compound & symmetry & case & method & result \\
\hline
Sc2Zr3Hg2C4 & P63/mmc & (0001) surface & an ML model of the study of adsorption in HSE06+D4 (starting from r2SCAN's structures) & E_ads(O) from HSE06+D4 1.17 eV \\
UCaSn intermetallic & P6_3mc, #186 & (10-12)-oriented surface & ML-RPBE & adsorption energy of atomic hydrogen at the GGA-RPBE level -0.69 eV \\